Rough figures, taken from calculations and perturbed at random

compound & space group & system & method & remark & result \\
\hline
monoclinic HfO2 & P21/c & complex of Sc at a site normally held by Hf and a single Sc atom replacing Hf at nearest-neighbour separation & approximate HSE06 & - & transition level for 0/-2 relative to the VBM 0.68 eV \\
wurtzite GaN & - & substitutional Ca on the Ga site and a single Ca atom replacing Ga on neighbouring sites & approximate HSE06 & - & transition level above valence band (-1/-2) 0.9 eV \\
4H-SiC & - & V_Si defect as a nearest neighbour of the Al-on-Si substitution & approximate HSE06 & Al_Si–v_Si(+1) can rearrange into a lower defect; Al_Si–v_Si(0) can rearrange into a lower defect; Al_Si–v_Si can rearrange into a lower defect; at or just beyond a band edge in HSE06 & transition level above valence band (+1/0) 0.38 eV \\